These calculated values have been blurred a little, so none is exact.

For diffusion of the Ru_Pt-V_Pt complex in Pt (remark: The final single points moved r2SCAN's barrier by -0.27 eV, so it depends on the k-points, or on which electronic state a run finds), we find the approximate DFT-r2SCAN solute-vacancy binding energy (positive if they attract) to be 0.1 eV.
[approximate DFT-r2SCAN] The solute-vacancy binding energy (positive if they attract) for diffusion of the Ti_Ni-V_Ni complex in Ni is about 0.1 eV.
The short answer is that the approximate DFT-r2SCAN solute-vacancy binding energy (positive if they attract) for Zn migration by the vacancy mechanism in Ir (Fm-3m, fcc, on Ir's site, paired with a vacancy of Ir) is about 0.11 eV.
Using approximate DFT-r2SCAN, we find that the solute-vacancy binding energy (positive if they attract) for Re migration by the vacancy mechanism in Ti (P63/mmc, hcp, on Ti's site, paired with a vacancy of Ti) is 0.27 eV.
Our approximate DFT-r2SCAN estimate of the solute-vacancy binding energy (positive if they attract) for vacancy-mediated vanadium diffusion on the aluminum sublattice in Al is about 0.0 eV.
For diffusion of the Pd_Ir-V_Ir complex in Ir, approximate DFT-r2SCAN gives the solute-vacancy binding energy (positive if they attract) as 0.05 eV.
